## Sr₆Ga₂Al (space group P6̄2m, No. 189)
ML-DFT (r2SCAN) results
imaginary part of the relative permittivity at 633 nm: 13.2

## Y₃Zn₆In₃Au₂ (space group Immm, No. 71)
ML-DFT (r2SCAN) results
imaginary part of the relative permittivity at 633 nm: 21.9

## LaPdIn₅ (space group P4/mmm, No. 123)
ML-DFT (r2SCAN) results
imaginary part of the relative permittivity at 633 nm: 24.9

## Mn4PtGe3 (space group Pmm2)
ML-DFT (r2SCAN) results
imaginary part of the relative permittivity at 633 nm: 19.2

## Ca₆Mg₄V₅Zn₅O₃₀ (space group P3m1, No. 156)
ML-DFT (r2SCAN) results
imaginary part of the relative permittivity at 633 nm: 0.4

## ScCo₄Rh (space group F4̄3m, No. 216)
ML-DFT (r2SCAN) results
imaginary part of the relative permittivity at 633 nm: 23.0

## Mg₅Si₄ (space group C2/m, No. 12)
ML-DFT (r2SCAN) results
imaginary part of the relative permittivity at 633 nm: 22.7

## In₇Ge₃ (space group Cmmm, No. 65)
ML-r²SCAN+rVV10 results
imaginary part of the relative permittivity at 633 nm: 26.5

## Pr₂PdZn₇ (space group P4̄m2, No. 115)
ML-DFT (r2SCAN) results
imaginary part of the relative permittivity at 633 nm: 12.3

## Mg₄Au₂Sn₃ (space group R3m, No. 160)
ML-DFT (r2SCAN) results
imaginary part of the relative permittivity at 633 nm: 8.3

## Pt₆Zn₅Si (space group Cmmm, No. 65)
ML-DFT (r2SCAN) results
imaginary part of the relative permittivity at 633 nm: 13.1

## Y₃Mg₂₃Sc₃Cu (space group Pmma, No. 51)
ML-DFT (r2SCAN) results
imaginary part of the relative permittivity at 633 nm: 18.8

## Ba₉La₇Ag₁₂Rh₃ (space group Amm2, No. 38)
ML-DFT (r2SCAN) results
imaginary part of the relative permittivity at 633 nm: 12.4

## AgTi2Se4 (space group I-4m2)
ML-DFT (r2SCAN) results
imaginary part of the relative permittivity at 633 nm: 8.0

## Nb₅Zn₂Si₅ (space group C2/m, No. 12)
ML-DFT (r2SCAN) results
imaginary part of the relative permittivity at 633 nm: 21.7

## LaPd6Sn (space group P-6m2)
ML-DFT (r2SCAN) results
imaginary part of the relative permittivity at 633 nm: 21.4

## BaAg₂Mg₂Ga₂ (space group R3̄m, No. 166)
ML-DFT (r2SCAN) results
imaginary part of the relative permittivity at 633 nm: 8.5

## LaAuZnIn (space group F4̄3m, No. 216)
ML-DFT (r2SCAN) results
imaginary part of the relative permittivity at 633 nm: 13.9

## TbCu₅Zn₂ (space group Immm, No. 71)
ML-DFT (r2SCAN) results
imaginary part of the relative permittivity at 633 nm: 10.1

## La₄Mg₃Ni (space group P4/mmm, No. 123)
ML-DFT (r2SCAN) results
imaginary part of the relative permittivity at 633 nm: 18.1

## MgGaAl (space group Ama2, No. 40)
ML-DFT (r2SCAN) results
imaginary part of the relative permittivity at 633 nm: 35.8

## ScC₄Ni₅Sn₅ (space group R3m, No. 160)
ML-DFT (r2SCAN) results
imaginary part of the relative permittivity at 633 nm: 19.5

## Ti₂Zn₂Al (space group Cmmm, No. 65)
ML-DFT (r2SCAN) results
imaginary part of the relative permittivity at 633 nm: 20.2

## Ni₅Rh₂Zn₅ (space group C2/m, No. 12)
ML-DFT (r2SCAN) results
imaginary part of the relative permittivity at 633 nm: 20.4